Estimated by a model fitted to DFT

HfZrO4 (Pc), calcium at a zirconium site paired with tantalum in place of one hafnium atom, an ordered alloy by estimated HSE06 (remark: shallow levels aren't counted) => location of ε(-2/-3) above the valence band edge 5.35 eV
diamond cubic Si (Fd-3m), extra, interstitial Cu atom next to a Na atom at an interstitial site by ML-predicted HSE06 (remark: shallow levels aren't counted) => transition level above valence band (+2/+1) 0.63 eV
4H-SiC, Hf atom occupying a C site next to a Mn_i interstitial by ML-predicted HSE06 (remark: shallow levels aren't counted) => ε(+2/+1) referenced to the valence band edge 1.34 eV
α-quartz SiO2, Ga_Si substitution paired with interstitial H by surrogate HSE06 (remark: shallow levels aren't counted) => +1/0 thermodynamic level (from VBM) 0.23 eV
monoclinic HfO2 (P21/c), N_O-Sn_Hf pair by ML-predicted HSE06 (remark: shallow levels aren't counted) => ε(+4/+3) above the valence band maximum 1.08 eV
wurtzite GaN, Hf-on-Ga substitution in the first coordination shell of an interstitial H atom by estimated HSE06 (remark: shallow levels aren't counted) => thermodynamic +2/0 level above the valence band 2.1 eV
InGaZnO4 (P2/m), nearest-neighbour configuration of substitutional Sn on the Zn site and a single Nb atom replacing In, an ordered alloy by estimated HSE06 (remark: shallow levels aren't counted) => +3/+2 charge-state transition energy above the VBM 2.62 eV
monoclinic Ga2O3, Ag on Ga's site next to Si on O's site by estimated HSE06 (remark: shallow levels aren't counted) => +2/0 level, VBM-referenced 2.87 eV